Machine-learning estimates, not calculations

ML-estimated r2SCAN+rVV10 predicts that P63/mmc MoSe2(0001) on Pnma LaInO3(110) has an interfacial work of separation of 0.37 J/m².

ML-estimated r2SCAN+rVV10 predicts that P-6m2 TaN(10-11) on R-3 CaSnO3(10-14) (remark: this method failed a lab check: work of separation) has an interfacial work of separation of 3.15 J/m².

ML-estimated r2SCAN+rVV10 gives an orthorhombic CuSe$_2$ (010)/cubic PdAs$_2$ (100) stack an interfacial work of separation of 0.76 J/m².

ML-estimated r2SCAN+rVV10 predicts that Pm-3m TiRu(111) on Pm-3m HoTl(110) has an interfacial work of separation of 3.47 J/m².